Estimates for ideal, clean interfaces

Crystal	Method	Remark	Result
film of Mo$_2$C(101) (Pbcn) on Ti$_2$InN(10$\bar{1}$0) (P6$_3$/mmc)	surrogate r2SCAN+rVV10	-	work of interfacial separation 2.5 J/m^2
Fm-3m LaSb(100) on P6/mmm AlB2(10-12)	surrogate r2SCAN+rVV10	-	work of interfacial separation 1.5 J/m^2
Cmcm ScGe(111) on C2/m Ni3Sn4(100)	surrogate r2SCAN+rVV10	-	work of interfacial separation 2.6 J/m^2
film of Zr(10$\bar{1}$0) (P6$_3$/mmc) on Ti$_5$Si$_4$(001) (P4$_1$2$_1$2)	surrogate r2SCAN+rVV10	-	work of interfacial separation 3.7 J/m^2
film of ScRh$_3$(110) (Pm$\bar{3}$m) on BaTiO$_3$(110) (P4mm)	surrogate r2SCAN+rVV10	this method failed a lab check: work of separation	work of interfacial separation 1.9 J/m^2
film of Ba$_2$PdF$_6$(100) (Cmce) on CuCrO$_2$(1$\bar{1}$02) (R$\bar{3}$m)	surrogate r2SCAN+rVV10	-	work of interfacial separation 1.6 J/m^2
CuPd(110) on ReB2(10−10) (rhenium diboride structure)	surrogate r2SCAN+rVV10	this method has passed no lab check, and failed one on pairs that react	work of separation (WoS) 4.3 J/m^2
Ca(001) bonded to B-terminated aluminium diboride-structured ScB$_2$(0001)	surrogate r2SCAN+rVV10	this method has passed no lab check, and failed one on pairs that react	work of separation (WoS) 3.6 J/m^2